Estimates for ideal, clean interfaces

orthorhombic FeB(001) grown on hexagonal PtSb(10-10) by surrogate r2SCAN+rVV10 => W_sep 2.3 J/m²
B2 NdCd(110) grown on tetragonal ZnSnP2(110) by surrogate r2SCAN+rVV10 (remark: this method failed a lab check: work of separation) => W_sep 2.1 J/m²
trigonal Ti2O(01-11) grown on hexagonal K3As(0001) by surrogate r2SCAN+rVV10 (remark: this method failed a lab check: work of separation) => W_sep 0.8 J/m²
P4/mbm Hf3Ge2(100) on Fm-3m TaC(100) by surrogate r2SCAN+rVV10 => W_sep 2.9 J/m²
Fm-3m PtIn2(111) on I4122 CdAs2(100) by surrogate r2SCAN+rVV10 (remark: this method failed a lab check: work of separation) => W_sep 1.3 J/m²
tetragonal MnPd(001) grown on tetragonal Cr5B3(001) by surrogate r2SCAN+rVV10 => W_sep 5.8 J/m²
Fddd TiGe2(111) on Im-3m Ta(100) by surrogate r2SCAN+rVV10 => W_sep 4.1 J/m²
cubic ScPt3(100) grown on hexagonal PbI2(0001) by surrogate r2SCAN+rVV10 (remark: this method failed a lab check: work of separation) => W_sep 0.9 J/m²